Estimates, from a fitted model

For each compound: ML-estimated formation enthalpy per atom [eV/atom]; ML-estimated melting point [kelvin]; ML-estimated bulk modulus [GPa]; ML-estimated indentation hardness [GPa]; ML-estimated shear modulus [GPa]
KCuS$_{2}$ = -0.70, 810, 24.7, 1.19, 12
S3Au2 = 0.00, 761, 30.5, 1.43, 14
Hg$_{2}$SiS$_{4}$ = -0.50, 1010, 42.2, 1.56, 18
Ge$_{2}$Ru (Pnnm) = -0.27, 1495, 168, 7.2, 90
SrCe$_{0.99}$Y$_{0.01}$O$_{2.975}$ = -3.53, 2222, 112, 6.6, 57
GdWOF$_{7}$ = -3.27, 857, 41.6, 2.76, 22
Ru$_{7}$Si$_{3}$ = -0.37, 1982, 261, 9.5, 110
RbYF4 = -3.99, 1242, 48.5, 1.56, 23
GaH$_{4}$Li = -0.14, 341, 10.0, 1.27, 7.5
HfAl$_{0.41}$Co$_{2.59}$ = -0.44, 1732, 184, 10.0, 73
YbDyAs$_{2}$O$_{6}$ = -2.67, 1545, 94, 6.2, 42
SrCeP2 = -1.46, 1889, 64, 4.34, 36
CaCeO$_{3}$ = -3.56, 2220, 120, 6.8, 60
BS$_{0.02}$N$_{0.98}$ = -1.34, 1953, 231, 41.8, 220
AgIn$_{2}$F$_{7}$ = -2.38, 996, 69, 1.99, 26
ScAu$_{5}$ = -0.42, 1407, 144, 2.19, 41
Cu$_{0.43}$Bi$_{1.57}$O$_{3}$ = -1.15, 1205, 74, 3.99, 34
Si$_{5}$Pt = -0.23, 1231, 140, 9.5, 70
Ca3ScO9 = -2.39, 1516, 94, 4.58, 44
SrYb$_{2}$Al$_{2}$H$_{2}$O$_{6}$ = -2.86, 1703, 97, 8.7, 60
MgGe$_{2}$ = -0.12, 896, 54, 3.13, 27
MgS$_{2}$O$_{5}$ = -1.82, 669, 29.6, 3.62, 20
ytterbium difluoride (YbF$_{2}$) = -4.04, 1670, 84, 4.01, 38
GeSO4 = -1.54, 639, 20.9, 3.26, 16